compound; space group; method; plasma frequency [eV]
NZn₈; Fm3̄m; ML-r2SCAN; 5.10
Al₁₅Ce₂Rh₂; R3̄m; ML-r2SCAN; 2.55